Approximate values: calculated results with some random noise added.

The work of separation that approximate r2SCAN+rVV10 assigns to Au(001) on top of Mg-terminated KMgF<sub>3</sub>(001) (cubic perovskite structure) (remark: this method failed a lab check: a work of adhesion's change between two substrates) is about 0.62 J m⁻².
[approximate r2SCAN+rVV10] The work of separation for a hexagonal MoS<sub>2</sub>(0001)/trigonal MgO<sub>2</sub>H<sub>2</sub>(0001) stack is about 0.12 J m⁻².
The work of separation for Fd-3m Si(100) on Pnma GeS(001), according to approximate r2SCAN+rVV10, is 0.49 J m⁻².
For the work of separation for I4/mmm HfH2(101) on Fm-3m Na2Te(111) (remark: this method failed a lab check: work of separation), the approximate r2SCAN+rVV10 value is about 0.67 J m⁻².
For reference, the approximate r2SCAN+rVV10 work of separation for Fm-3m SrF2(110) on P42/mnm SnO2(100) is about 0.28 J m⁻².
In the case of I-4 Ti3Ge(101) on R-3c InF3(01-12) (remark: this method failed a lab check: work of separation), the work of separation from approximate r2SCAN+rVV10 is about 3.59 J m⁻².
The predicted work of separation for a cubic ZrCoBi(100)/cubic NaF(100) stack, using approximate r2SCAN+rVV10, is about 0.5 J m⁻².
Modelling Ia-3 Lu2O3(110) on Ia-3 Dy2O3(110) with approximate r2SCAN+rVV10, one finds that the work of separation is 3.41 J m⁻².
Result for a cubic VRh<sub>3</sub>(110)/cubic LaSn<sub>3</sub>(110) stack, approximate r2SCAN+rVV10 level, work of separation: about 3.80 J m⁻².
In approximate r2SCAN+rVV10, the work of separation associated with a monoclinic BaBiO<sub>3</sub>(010)/orthorhombic RuSb<sub>2</sub>(110) stack is 1.33 J m⁻².
For Fm-3m K2Pt(110) on P-4m2 InGaAs2(100) [zincblende (110)], we find the approximate r2SCAN+rVV10 work of separation to be 1.01 J m⁻².
